Surrogate-model predictions

Fm3̄m HgPo(100) on Cmmm Ta₅B₆(111) was studied in ML-predicted r²SCAN+rVV10, where its work of separation equals 2.1 J/m².
Within ML-predicted r²SCAN+rVV10, Cmcm FeAl₆(111) on I4/mmm WSi₂(001) is found to have a work of separation of 2.6 J/m².
Within ML-predicted r²SCAN+rVV10, Pm3̄m ZrRh₃(110) on P6₃/mmc La(0001) is found to have a work of separation of 4.3 J/m².
Within ML-predicted r²SCAN+rVV10, R3̄m LiRhO₂(101̄4) on Pnnm FeSe₂(101) is found to have a work of separation of 1.4 J/m².
Within ML-predicted r²SCAN+rVV10, I4/mcm Co2B(211) on P-31m Ta2N(10-10) is found to have a work of separation of 4.2 J/m².
Au(001) deposited on WO₂(100) was studied in ML-predicted r²SCAN+rVV10 (remark: this method has passed no lab check, and failed one on pairs that react), where its work of separation equals 1.5 J/m².
Within ML-predicted r²SCAN+rVV10, I4/mmm TiAl₃(101) on F4̄3m InSb(110) (remark: this method failed a lab check: work of separation) is found to have a work of separation of 1.8 J/m².
Within ML-predicted r²SCAN+rVV10, P6₃/mmc Ti₃Al(0001) on Cmcm CsCuO(110) (remark: this method failed a lab check: work of separation) is found to have a work of separation of 0.7 J/m².
Within ML-predicted r²SCAN+rVV10, P6/mmm YSi2(10-11) on Fm-3m HfC(100) is found to have a work of separation of 1.7 J/m².
Within ML-predicted r²SCAN+rVV10, P6₃/mmc Ho(0001) on P6̄2m CaAgAs(101̄0) (remark: this method failed a lab check: work of separation) is found to have a work of separation of 2.5 J/m².
Within ML-predicted r²SCAN+rVV10, P6/mmm AlB₂(101̄2) on Pm3̄m RuAl(100) is found to have a work of separation of 6.9 J/m².
Pm3̄m Pd₃Sn(100) on P3̄m1 HfTe₂(0001) was studied in ML-predicted r²SCAN+rVV10, where its work of separation equals 1.5 J/m².
Within ML-predicted r²SCAN+rVV10, Fm3̄m ScSe(100) on Pm3̄n Mo₃Si(100) is found to have a work of separation of 2.1 J/m².
Within ML-predicted r²SCAN+rVV10, Pnma GdAlO₃(001) on P2/c Lu₂WO₆(001) is found to have a work of separation of 2.7 J/m².
Fm-3m Li2Se(110) on Fd-3m ZnAl2O4(110) was studied in ML-predicted r²SCAN+rVV10, where its work of separation equals 1.4 J/m².
Within ML-predicted r²SCAN+rVV10, Cmcm ScSi(001) on Pnma PdSi(101) is found to have a work of separation of 2.3 J/m².
Fd-3m YNi2(100) on I4/mmm In(001) was studied in ML-predicted r²SCAN+rVV10, where its work of separation equals 2.5 J/m².
P2₁/m PbTi₃O₇(001) on R3̄m NaYS₂(0001) was studied in ML-predicted r²SCAN+rVV10, where its work of separation equals 0.9 J/m².
Within ML-predicted r²SCAN+rVV10, Fm3̄m Rb₂PtCl₆(110) on Pn3̄m SiC₂N₄(110) is found to have a work of separation of 0.6 J/m².
Pm-3m CuAu3(111) on Cmc21 Sr2Nb2O7(010) was studied in ML-predicted r²SCAN+rVV10 (remark: this method failed a lab check: work of separation), where its work of separation equals 0.6 J/m².
Within ML-predicted r²SCAN+rVV10, Pm-3m NbRh3(111) on P4/nmm SmSF(001) (remark: this method failed a lab check: work of separation) is found to have a work of separation of 2 J/m².
Pbca PdS₂(001) on I4/mmm BaO₂(001) was studied in ML-predicted r²SCAN+rVV10, where its work of separation equals 0.5 J/m².
Cmcm ScGe₂(021) on F4̄3m GaP(110) was studied in ML-predicted r²SCAN+rVV10 (remark: this method failed a lab check: work of separation), where its work of separation equals 1.3 J/m².
Pm3̄m FeNi₃(110) on P4₂/nmc HfO₂(100) was studied in ML-predicted r²SCAN+rVV10 (remark: this method failed a lab check: work of separation), where its work of separation equals 2.5 J/m².